# Estimates from a network trained on simulations for possibly hypothetical materials (not simulated directly)

ML-r2SCAN gives a neutral vacant P site in Sr₅(PO₄)₃F (strontium fluorapatite) (#176) (P-rich growth conditions) a change of net moment of 0.99 μB.
ML-r2SCAN predicts that a neutral vacant O site in SrO₂ (strontium peroxide) (#139) (O-rich growth conditions) has a change of net moment of 0.01 μB.
ML-r2SCAN predicts that a neutral vacant Mn site in Mn₃CoSi (#1) (Mn-rich growth conditions) has a change of net moment of 3.71 μB.
ML-r2SCAN+rVV10 gives a neutral vacant Se site in WSeO (#160) (Se-rich growth conditions) a change of net moment of 0.00 μB.